rhombohedral MoB2(01-12)/cubic GaAs(100) interface by ML-r²SCAN+rVV10 with HSE06 band edges (remark: this method failed a lab check) -> electron barrier 1.0 eV
I4mm Pb2ZrTiO6(110) [perovskite (100)] on Pm-3m Sr3BiN(100) by ML-r²SCAN+rVV10 (remark: this method failed a lab check) -> work of separation 2.0 J/m²
amorphous Mg49Si47Y4 oxynitride with 6% N by ML-r²SCAN+rVV10 (remark: a learned potential made the glass) -> formation energy -2.9 eV/atom
K3GaO3(31-1) surface (C2/m, no. 12), from the bulk band edges by ML-r²SCAN -> ionization potential 3.7 eV
MgCuO4 (P21/c, no. 14), neutral missing O atom (VO), oxygen chemical potential at its upper limit by ML-r²SCAN -> formation energy 0.3 eV
Zn3V2O8(110) surface (P4332, no. 212) by ML-r²SCAN -> surface energy 0.8 J/m2
KU(PO4)2 (P-3m1, no. 164) by ML-r²SCAN+U -> electron effective mass 3 m_e
Ca2Zn5Al (Cmcm, no. 63) by ML-r²SCAN -> shear modulus 28 GPa
Pb2PInO6 (P2/c, no. 13) by ML-DD-r²SCANH with spin-orbit coupling -> estimated band gap 4.5 eV
BaBe2Si2O7 (Pmn21), Ir on Be's site by ML-r²SCAN with HSE06 band edges (remark: further charges may be stable) -> transition level above valence band (0/-1) 5.0 eV
ScF3 (Cmcm), interstitial F by ML-HSE06 (remark: further charges may be stable) -> transition level above valence band (+1/0) 1.0 eV
Ga2SbAs (Pmn21) by ML-r²SCAN+rVV10 -> mean lattice thermal conductivity with one isotope of each element at 300 K by the Boltzmann equation in r2SCAN 22 W/(m K)
I41md NbAs(001) on I-42d AgGaSe2(101) by ML-r²SCAN+rVV10 (remark: this method failed a lab check) -> work of separation 2.5 J/m²
ML ZrNCl on a Ta2Se electrode by ML-r²SCAN+rVV10 -> unrelaxed work of separation 0.3 J/m²
Te in Cu at 750 K by ML-r²SCAN -> free energy of segregation to grain boundaries -0.9 eV
K2SrS5 (Pc), neutral S vacancy, S-rich by ML-r²SCAN+rVV10 -> formation energy 0.4 eV
SrCuSbOSe2 (P21/m, no. 11), Al interstitial (Al_i), under the most favorable growth conditions for the defect by ML-r²SCAN with HSE06 band edges (remark: further charges may be stable) -> formation energy with Fermi level in mid gap 4.9 eV
Be3Zn3In2N6 (P-6m2, no. 187) by ML-r²SCAN -> estimated band gap 0.3 eV
amorphous Mg0.6Sc0.4O1.2 on 4H-SiC by ML-r²SCAN with hybrid band edges (remark: a learned potential made the glass; this method failed a lab check) -> electron barrier 0.4 eV
Li2MgSnSe4 (P212121, no. 19) by ML-r²SCAN+rVV10 -> hole mass 1.5 m_e
ScCuGe (P4/nmm, no. 129) by ML-r²SCAN -> bulk modulus 111 GPa
YRh/ZnS(001) contact by ML-r²SCAN -> interface energy -0.9 J/m²
tetragonal TiGa3(112) covered by tetragonal BaNb7O9(001) by ML-r²SCAN+rVV10 (remark: this method failed a lab check) -> work of separation 1.3 J/m²
Zr3IrSe8 (R-3m, no. 166) by ML-r²SCAN+rVV10 -> shear modulus 14 GPa